# Surrogate-model predictions for materials that may not exist

At the ML-PBEsol level, La2CoAuN in P4/mmm shows a bulk elastic modulus of 112 GPa.
At the ML-HSE06 level, chalcopyrite MgSb2Sn shows an estimated Eg of 1.00 eV.
At the ML model of the study of a defect (r²SCAN+rVV10, against HSE06's band edges) level, Co_i in ISbZn2 in #122 (remark: further charges may be stable) shows a defect formation energy at mid-gap under the most favorable growth conditions of 2.20 eV.
According to ML-r2SCAN, the (0001) surface of Au2In2Sn in P63/mmc has an E_vac − EF of 4.09 eV.
At the ML-r2SCAN level, a Pd7Pt5(101) slab in #8 shows an adsorption energy E_ads of Cl at the r2SCAN level of -1.08 eV.
At the ML-r²SCAN+rVV10 level, the ML MoTe2/Nb (110) interface shows a Wad (unrelaxed) of 1.54 J m⁻².
At the ML-r²SCAN+rVV10 level, SbTe4Ti in #15 shows a ΔEf of -0.39 eV/atom.
At the ML-r²SCAN+rVV10 level, amorphous (In2O3)0.84(Al2O3)0.08(Ga2O3)0.08 (remark: a learned potential made the glass) shows a mass density (ρ) of 6.54 g/cc.
At the ML-r²SCAN+rVV10 level, the ML MoSSe (Se side down)/PdBi2 interface shows a Wad (unrelaxed) of 0.35 J m⁻².
According to an ML model of a dielectric-dependent hybrid+SOC, the junction between β-Ga1.5In0.5O3 and β-AlGaO3 on β-AlIn0.25Ga0.75O3(001) (remark: this method failed a lab check) has a barrier height for holes going from the first layer to the second layer of 0.27 eV.
At the ML-r2SCAN level, an AlF6In2K(221) slab in #225 shows an ionization energy of 5.56 eV.
According to ML-r2SCAN, the a-HfSiO4–Tl interface (remark: a learned potential made the glass) has a W_sep (unrelaxed) of 0.23 J m⁻².
At the ML-r²SCAN with HSE06 band edges level, Dy on Ru's site in K2RuTaO6 in Cmmm (remark: further charges may be stable; 4f levels left out) shows a (0/-1) charge transition level above the VBM of 0.30 eV.
According to ML-r2SCAN, an O6PuRb2Sc(111) slab in #225 has an ionization energy of 4.52 eV.
At the ML-r²SCAN+rVV10 level, a polar orthorhombic ZrO2 (100)/fluorite-type PtIn2 (111) junction, lattice match 2 (remark: this method failed a lab check) shows an ideal work of separation of 0.80 J m⁻².
At the ML-HSE06 level, (C4H4N2)(C6H2O4Cl2) in P-1 shows an estimated Eg of 2.98 eV.
According to ML-r2SCAN, a Bi2O9Sc4(110) slab in #55 has a γ_surf of 0.91 J m⁻².
At the ML-r2SCAN level, AlBBeO4 in #8 shows a bulk elastic modulus of 216 GPa.
At the ML-r²SCAN+rVV10 level, a hexagonal CdS (11-20)/orthorhombic GaO2H (100) junction (remark: this method failed a lab check) shows an ideal work of separation of 0.39 J m⁻².
According to ML-r2SCAN, the (11-22) surface of LaCo3AlHf in P6/mmm has an E_vac − EF of 3.53 eV.
At the ML-HSE06+D3 level, LuRhSe3 in #62 shows an εs of 20.4.
At the ML-r²SCAN+rVV10 level, Pd(001) on CaO(001) (rock salt structure) (remark: this method failed a lab check) shows an ideal work of separation of 1.18 J m⁻².
According to ML-r2SCAN, the (010) surface of Mg2TaNi3Bi3 in Cc has an E_vac − EF of 4.02 eV.
According to ML-r²SCAN with HSE06's shift, amorphous Bi80Pb20 oxide (remark: a learned potential made the glass; this method failed a lab check) has an estimated optical band gap (Tauc) of 2.87 eV.
At the ML-r²SCAN with HSE06 band edges level, Te_Hg in Hg3MgTe4 in #121 (remark: further charges may be stable) shows a (0/-1) charge transition level above the VBM of 0.90 eV.
At the ML-r²SCAN+U level, N2O9Ti2 in #2 shows an estimated Eg of 3.12 eV.
At the ML-r²SCAN+rVV10 with HSE06 band edges level, F on O's site in C19H20O in Cmc21 (remark: further charges may be stable) shows a (+1/0) charge transition level above the VBM of 0.82 eV.
At the ML-r²SCAN+rVV10 with HSE06 band edges level, Pmn21 Te2SO7(010) on R-3c Al2O3(11-23) shows a barrier height for holes going from the film to the substrate of -2.55 eV.
According to ML-r²SCAN+rVV10 with HSE06 band edges, monolayer MoTe2 on Au(111) (remark: this method failed a lab check) has a φBn of 0.62 eV.
According to ML-r2SCAN, K7Mo4RbS16 in #2 has a ΔEf of -1.11 eV/atom.
At the ML-r2SCAN level, an amorphous SiO2/HfO2 gate stack with 50% Y–50% Zr oxide dipole layer (remark: a learned potential made the glass; this method failed a lab check; the HfO2 is largely crystalline) shows a threshold voltage shift of -0.230 V.
According to ML-r²SCAN+rVV10 with HSE06 band edges, the ML SnSe/Y (0001) interface (remark: this method failed a lab check) has a φBn of 0.71 eV.